| compound | space group | case | method | remark | result |
|---|---|---|---|---|---|
| SbCdIrO6 | P-31c | - | ML-DFT-r2SCAN | - | vibrational free energy at 1000 K -220 meV per atom |
| SrLi2Ca3AcLaSe8 | P-1 | - | ML-r2SCAN+rVV10 shifted to the HSE06 gap | - | predicted energy difference ΔE (absorption onset minus band gap) 0.607 eV |
| C3Hf4Pb2 | P-6m2 | - | ML-DFT-r2SCAN | - | absorption cross section per unit volume of a small sphere in water from 400 to 700 nm 16.5 μm²/μm³ |
| Al16Ni3Y4 | P4/mmm | - | ML-DFT-r2SCAN | - | Poisson's ratio 0.207 |
| Ge4InPd2Sb4 | C2/m | - | ML-DFT-r2SCAN | - | maximum plasma energy ħω_p 3.65 eV |
| In0.125Ga0.875As0.125Sb0.875/Hg0.0625Cd0.9375S0.25Se0.75 interface, coherently strained to (110)-oriented InAs | - | - | ML-HSE06 with spin–orbit coupling | - | predicted Eg(second layer) 1.35 eV |
| Na7InSb2 | I4/mmm | - | ML-DFT-r2SCAN | - | minimum plasma frequency 0.67 eV |
| O3Sc2 | Ia-3 | F at the O position (F_O), at the chemical potential limit most favorable to the defect | ML-r2SCAN with HSE06 band edges | further charges may be stable | formation energy at the VBM for charge state +1 -4.42 eV |
| NaBaF3 | Cmcm | - | ML-DFT-r2SCAN | - | splitting of the top two valence bands 0.004 eV |
| CdO(100) on Ag2SO4(011) | - | - | ML-r2SCAN+rVV10 | - | shortest interfacial contact distance 2.26 angstrom |
| Aurivillius-phase Bi2CaNb2O9 | - | - | ML-DFT-r2SCAN | - | highest thickness coupling coefficient k_t² 36.99 % |
| Pm-3m Pd3Sn(111) on I4/mmm Ca4As2O(001) | - | - | ML-r2SCAN+rVV10 with HSE06 band edges | this method failed a lab check | Schottky barrier to the valence band 1.15 eV |